| Crystal | Method | Remark | Young's modulus [GPa] |
|---|---|---|---|
| a-Al0.48La0.31Si0.21O1.6 | ML-r2SCAN+rVV10 | a learned potential made the glass | 93 |